Learned estimates of DFT results (not calculations)

Task: estimate the ML-r²SCAN result for a neutral S vacancy defect in RbNbS$_{2}$ (P6$_{3}$/mmc) (under sulfur-rich conditions).
Answer: ΔE$_{f}$ 4.30 eV

Q: What does ML-r2SCAN+rVV10 give for BaPd2S4 (P21/m)?
A: The static dielectric constant ε$_{0}$ is 14.8.

Q: What does ML-r2SCAN+rVV10 give for Ba$_{6}$Te$_{5}$S (C2/m) (for T = 300 K)?
A: The lattice contribution to thermal conductivity in the isotopically pure limit is 3.8 W m-1 K-1.

Task: estimate the ML-r2SCAN, quasi-harmonic to first order result for Y$_{3}$BeC (Pm$\bar{3}$m).
Answer: average linear CTE at 300 K (r2SCAN) 7.8 ppm/K

Task: estimate the ML-HSE06 + SOC result for the In$_{0.125}$Al$_{0.5}$Ga$_{0.375}$Sb/AlAs$_{1-x}$Sb$_{x}$ (x = 0.6875) heterojunction, coherently strained to (001)-oriented InAs$_{0.8125}$P$_{0.1875}$ (remark: this method failed a lab check).
Answer: conduction band offset (second layer relative to the first layer) -0.14 eV

Q: What does ML-r²SCAN give for the interface between TaGa and ZrO$_{2}$ (remark: a learned potential made the glass)?
A: The unrelaxed interfacial separation energy per unit area is 1.39 J/m^2.

Task: estimate the ML-HSE06 + SOC result for the Al$_{0.5625}$Ga$_{0.4375}$As$_{0.6875}$Sb$_{0.3125}$/In$_{x}$Al$_{1-x}$As (x = 0.375) heterojunction, coherently strained to (001)-oriented GaAs (remark: this method failed a lab check).
Answer: conduction band offset (second layer relative to the first layer) -0.08 eV

Task: estimate the ML-r2SCAN+D4 result for the (010) surface of Zn3CdCo7S11 (Pnma).
Answer: E$_{vac}$ − E$_{VBM}$ 5.44 eV

Q: What does ML-r2SCAN+rVV10 with HSE06 band edges give for a film of cubic TiC(100) on monoclinic As$_{2}$Te$_{3}$(201) (remark: this method failed a lab check)?
A: The Schottky barrier Φ$_{n}$ is 0.20 eV.

Q: What does ML-r²SCAN give for a (110)-oriented surface of MoNi$_{3}$ (I4/mmm)?
A: The r2SCAN-calculated fluorine adsorption energy ΔE_F is -1.34 eV.

Task: estimate the ML-r2SCAN+rVV10 result for CsBeBi (P63/mmc).
Answer: G 17.4 GPa

Task: estimate the ML model of a dielectric-dependent hybrid + SOC result for the β-Al$_{x}$In$_{1-x}$GaO$_{3}$ (x = 0.75)/β-Al$_{x}$In$_{1-x}$GaO$_{3}$ (x = 0.5) heterojunction, coherently strained to (010)-oriented β-Ga$_{2}$O$_{3}$ (remark: this method failed a lab check).
Answer: conduction band offset (second layer relative to the first layer) -0.63 eV

Q: What does ML-r2SCAN+rVV10 give for K$_{3}$Y$_{2}$PmS$_{6}$ (C2/m)?
A: The average electron effective mass is 0.59 mₑ.

Task: estimate the ML-r2SCAN+rVV10 result for Sr2Ni2Cu (R-3m).
Answer: estimated band gap E$_{g}$ 0.00 eV

Q: What does ML-r²SCAN give for BaSm$_{2}$WO$_{7}$ (P2$_{1}$/c)?
A: The static dielectric constant ε$_{0}$ is 22.6.

Task: estimate the ML-r2SCAN+rVV10 result for C$_{7}$H$_{15}$NaO$_{7}$Te (C2/m).
Answer: formation energy from the elements -0.61 eV per atom

Task: estimate the ML-r²SCAN result for CdB$_{6}$O$_{10}$ (P2$_{1}$/c).
Answer: electronic dielectric constant 2.73

Task: estimate the ML-r2SCAN+rVV10 result for a (10$\bar{3}$)-oriented surface of CsBiSiS$_{4}$ (P2$_{1}$/c) (from the bulk band edges).
Answer: E$_{vac}$ − E$_{VBM}$ 5.73 eV

Q: What does ML-r2SCAN+rVV10 give for amorphous S79Cu21 oxynitride with 55% N (remark: a learned potential made the glass)?
A: The per-atom formation energy is -0.75 eV per atom.

Task: estimate the ML-r²SCAN result for a neutral O vacancy defect in GeAs$_{2}$O$_{7}$ (P2$_{1}$) (under oxygen-rich conditions).
Answer: ΔE$_{f}$ 2.04 eV

Task: estimate the ML model of a dielectric-dependent hybrid + SOC result for the β-Al$_{1.25}$In$_{0.5}$Ga$_{0.25}$O$_{3}$/β-(Al$_{x}$Ga$_{1-x}$)$_{2}$O$_{3}$ (x = 0.75) heterojunction, coherently strained to (010)-oriented β-Al$_{0.75}$In$_{0.25}$GaO$_{3}$ (remark: this method failed a lab check).
Answer: valence band offset (first layer relative to the second layer) 0.00 eV

Q: What does ML-r²SCAN give for AlHf$_{4}$N$_{5}$ (I4/mmm)?
A: The incompressibility is 275 GPa.

Q: What does ML-r2SCAN+U+rVV10 give for Na$_{2}$TiCl$_{6}$ (P$\bar{3}$m1)?
A: The average electron effective mass is 6.0 mₑ.

Q: What does ML-r²SCAN give for a (101)-oriented surface of Sb$_{2}$MnPd$_{2}$ (I4$_{1}$/amd)?
A: The E$_{vac}$ − E$_{F}$ is 4.64 eV.